Estimates from a network trained on simulations for possibly hypothetical materials.

compound & symmetry & functional & E$_{f}$ [eV atom⁻¹] \\
\hline
Cu$_{2}$Zn$_{3}$O$_{4}$ & Pc & ML-DFT (r2SCAN) & -1.19 \\